Compound, Symmetry, System, Functional, Remark, Energy of defect formation with the Fermi level at the gap centre [eV]
LiAlGe, F-43m, "N on Ge's site, in the growth that favours it most", ML-r2SCAN with HSE06 band edges, further charges may be stable, 3.71
Sb2(SO4)3, P21/c, "interstitial Li, in the growth that favours it most", ML-r2SCAN with HSE06 band edges, further charges may be stable, 0.73